Neural-network predictions for real and hypothetical materials.

LuAu3Al7 (space group R-3c)
functional: ML-r²SCAN
plasma frequency: 3.6 eV

BiAsO3 (space group R3m)
functional: ML-PBE0
remark: without LO-TO splitting
highest zone-center phonon: 724 cm-1

Sc2In5N7 (space group P-3m1)
functional: ML-r²SCAN
static dielectric constant: 25

monolayer MoTe2 on Rh(100)
functional: ML-r2SCAN+rVV10
unrelaxed work of separation: 1.8 J/m²

MnAlInS4 (space group P1)
functional: ML-r2SCAN and HSE06
static dielectric constant: 8

NaMgFeBiW4O16 (space group Pmm2)
functional: ML-r2SCAN+rVV10
shear modulus: 61 GPa

(112)-oriented AgIn2AsTe2 surface (space group I-4m2), from the bulk band edges
functional: ML-r2SCAN+rVV10
ionization potential: 5.0 eV

Pd2N2Sn (space group P63/mmc)
functional: ML-r²SCAN
predicted band gap: 0.0 eV

rock-salt GdSb(100) contact to cubic KZnF3(100), fit 3
functional: ML-r2SCAN+rVV10 with HSE06 band edges
remark: this method failed a lab check; 4f levels left out
electron barrier: 1.4 eV

amorphous Ge33As15Se40Te12
functional: ML-r²SCAN
remark: a learned potential made the glass
static dielectric constant: 14

Ni2VAl (space group Fm-3m)
functional: ML-r²SCAN
plasma frequency: 3.5 eV

Cs2Cr(NO3)5 (space group P3221)
functional: ML-HSE06
predicted band gap: 4.7 eV

Sr2ZrSc4Ga2 (space group Pmma)
functional: ML-r²SCAN
formation energy: -0.2 eV/atom

BaMg2Si (space group P4/nmm)
functional: ML-r²SCAN
plasma frequency: 2.5 eV

amorphous Bi52Ni27Ca21 oxide
functional: ML-r2SCAN+rVV10
remark: a learned potential made the glass
formation energy: -1.6 eV/atom

CoGa5 (space group I4/mcm)
functional: ML-r²SCAN
plasma frequency: 3.3 eV

CaZn2P2 (space group P-3m1), antisite zinc on the calcium sublattice
functional: ML-r2SCAN with HSE06 band edges
remark: further charges may be stable
transition level above valence band (0/-1): 1.1 eV

Y3VO5(OH)3 (space group P21/m)
functional: ML-r2SCAN+U
remark: without LO-TO splitting
highest zone-center phonon: 3658 cm-1

largely disordered Hf3Pb on top of amorphous HfO2, with 4.5 interfacial O atoms per nm²
functional: ML-r²SCAN
remark: a learned potential made the glass
unrelaxed work of separation: 3.6 J/m²

crystalline Fe on top of amorphous ZrO2
functional: ML-r²SCAN
remark: a learned potential made the glass
unrelaxed work of separation: 2.1 J/m²

amorphous Si19Se56Te25
functional: ML-r2SCAN+D3
remark: a learned potential made the glass
predicted gap without tail states: 1.5 eV

cubic GaSb(100) with a tetragonal CoPt(001) overlayer
functional: ML-r2SCAN+rVV10
remark: this method failed a lab check
work of separation: 2.9 J/m²

orthorhombic GeS(001) with a cubic TiW(110) [bcc (110)] overlayer, fit 2
functional: ML-r2SCAN+rVV10
remark: this method failed a lab check
work of separation: 2.8 J/m²

LiZnMgAlO4 (space group I-4)
functional: ML-r2SCAN+rVV10
bulk modulus: 121 GPa